Estimates, from a fitted model

compound | ML-estimated modulus of compression [GPa]
Mg$_{0.78}$Fe$_{0.22}$O, 160
Mn0.08Xe0.92 (Fm-3m), 5.1
Mg$_{0.61}$Fe$_{1.39}$GeO$_4$, 156
AuCr$_5$Na$_2$O$_{11}$, 120
ReBr3.21Cl0.02, 11.5
CaTi$_{0.71}$Si$_{1.29}$O$_5$, 124
Ta$_{0.8}$Nb$_{0.2}$Cl$_5$, 10.6
SnMo$_6$Se$_8$, 59
kieserite-type ZnH$_2$SeO$_5$, 49.5
Mn$_7$InO$_{12}$, 180
Cs$_2$Cu$_{0.01}$Hg$_{0.99}$O$_2$, 24.4
ScZrCo2Sn2, 124
zinc squarate, 31.7
AgFeCaCO$_5$, 96
Ca$_{0.97}$Mn$_{0.03}$O$_2$H$_2$ (P$\bar{3}$m1), 32.7
Ru$_3$Hf, 237
NaZnCl$_{2.85}$Fe$_{0.15}$, 20.6
Yb$_{0.9}$Ca$_{0.1}$P, 92
Co(BrO3)2, 23.9
TmPt3Si, 174
Li3Y2Br9, 18.0
CoC$_2$N$_2$, 45.8
Ga$_2$BaEr$_2$O$_7$ (I4/mmm), 148
NbMnSe$_3$, 54
F2 (P63/mmc), 3.87
ErZrSiClO$_5$, 113
PtNdSb (P6$_3$mc), 106
NdCu2Si2, 109
Ni$_{0.06}$SiCo$_{2.94}$, 219
TaNb$_8$S$_3$, 202
NbAsRh, 195
ScB$_4$, 197